Machine-learning estimates (not simulated directly)

ML-HSE06 with spin–orbit coupling predicts that the junction between InAsP (50% P) and In0.4375Al0.5625As0.1875P0.8125, pseudomorphic on InP(110) (remark: this method failed a lab check) has a valence band offset (InAs0.5P0.5 relative to In0.4375Al0.5625As0.1875P0.8125) of 0.4 eV.

ML-DFT-r2SCAN gives NiP3 on AlGaSb2(110) an interface energy per unit area of 0.7 J/m².